melt-quenched amorphous Ga<sub>26.8</sub>Al<sub>13.2</sub>O<sub>60</sub> by ML-r²SCAN with HSE06's shift (remark: a learned potential made the glass; this method failed a lab check) -> estimated Tauc gap 3.75 eV
melt-quenched amorphous tin-tellurium-sulfur (22 at.% Sn, 68 at.% Te and 10 at.% S) by ML-r²SCAN with HSE06's shift (remark: a learned potential made the glass; this method failed a lab check) -> estimated Tauc gap 0.33 eV
melt-quenched amorphous tin-germanium-silicon-selenium (22 at.% Sn, 9 at.% Ge, 18 at.% Si and 51 at.% Se) by ML-r²SCAN with HSE06's shift (remark: a learned potential made the glass; this method failed a lab check) -> estimated Tauc gap 1.27 eV
melt-quenched amorphous B<sub>30.4</sub>La<sub>9.6</sub>O<sub>60</sub> by ML-r²SCAN with HSE06's shift (remark: a learned potential made the glass; this method failed a lab check) -> estimated Tauc gap 6.69 eV